{"formula": "GeSb2Se4", "sg": "P21/m", "xc": "ML-r²SCAN and r²SCAN+rVV10", "highest polar LO phonon frequency [1/cm]": 229}
{"formula": "Ga2HfO5", "sg": "P21", "xc": "ML-r2SCAN", "highest polar LO phonon frequency [1/cm]": 823}
{"formula": "Sr2Ca2TaNbMo2O12", "sg": "P21", "xc": "ML-r²SCAN+U and HSE06", "highest polar LO phonon frequency [1/cm]": 812}
{"formula": "Sc2TlSnSeCl7", "sg": "Cc", "xc": "ML-r²SCAN and r²SCAN+rVV10", "highest polar LO phonon frequency [1/cm]": 367}
{"formula": "B2Te2Se", "sg": "R3m", "xc": "ML-r2SCAN", "highest polar LO phonon frequency [1/cm]": 690}
{"formula": "TlHPO3", "sg": "P21/c", "xc": "ML-r2SCAN", "highest polar LO phonon frequency [1/cm]": 2810}
{"formula": "NaCaAlF6", "sg": "P-31c", "xc": "ML-r2SCAN", "highest polar LO phonon frequency [1/cm]": 689}
{"formula": "Ba2GaSbO6", "sg": "Fm-3m", "xc": "ML-r2SCAN", "highest polar LO phonon frequency [1/cm]": 679}
{"formula": "NaBaSb", "sg": "P-62m", "xc": "ML-r²SCAN+rVV10 and r²SCAN", "highest polar LO phonon frequency [1/cm]": 178}
{"formula": "LiV(NO4)F", "sg": "P-1", "xc": "ML-r²SCAN+U and HSE06", "highest polar LO phonon frequency [1/cm]": 1573}
{"formula": "Sr2AgSb", "sg": "Fm-3m", "xc": "ML-r²SCAN and r²SCAN+rVV10", "highest polar LO phonon frequency [1/cm]": 137}
{"formula": "copper titanate (CuTiO3)", "sg": "P-1", "xc": "ML-r²SCAN and HSE06", "highest polar LO phonon frequency [1/cm]": 824}
{"formula": "KCsSe", "sg": "Pnma", "xc": "ML-r²SCAN+rVV10 and r²SCAN", "highest polar LO phonon frequency [1/cm]": 157}
{"formula": "CdCu2SiTe3Mo3S13", "sg": "P1", "xc": "ML-r2SCAN", "highest polar LO phonon frequency [1/cm]": 512}
{"formula": "BiAlO2S", "sg": "P4mm", "xc": "ML-r2SCAN", "highest polar LO phonon frequency [1/cm]": 654}
{"formula": "LiCrTe2", "sg": "R-3m", "xc": "ML-r²SCAN+U and HSE06", "highest polar LO phonon frequency [1/cm]": 282}
{"formula": "LiDyTe2O8", "sg": "C2/c", "xc": "ML-r²SCAN+U and HSE06", "highest polar LO phonon frequency [1/cm]": 847}
{"formula": "LuSi2O4", "sg": "Pm", "xc": "ML-r²SCAN+U and HSE06", "highest polar LO phonon frequency [1/cm]": 1041}
{"formula": "gallium fluoride (GaF3)", "sg": "Cmcm", "xc": "ML-r2SCAN", "highest polar LO phonon frequency [1/cm]": 685}
{"formula": "BaSr2Sb2O8", "sg": "P-1", "xc": "ML-r2SCAN", "highest polar LO phonon frequency [1/cm]": 791}
{"formula": "PdPt15Se16", "sg": "Fmmm", "xc": "ML-r²SCAN+rVV10 and r²SCAN", "highest polar LO phonon frequency [1/cm]": 278}
{"formula": "NaReO2F4", "sg": "P-421m", "xc": "ML-r²SCAN+rVV10 and r²SCAN", "highest polar LO phonon frequency [1/cm]": 1034}
{"formula": "BiRhF6", "sg": "R-3", "xc": "ML-r2SCAN", "highest polar LO phonon frequency [1/cm]": 589}
{"formula": "Zr2Co2W2O13", "sg": "Pna21", "xc": "ML-r2SCAN", "highest polar LO phonon frequency [1/cm]": 958}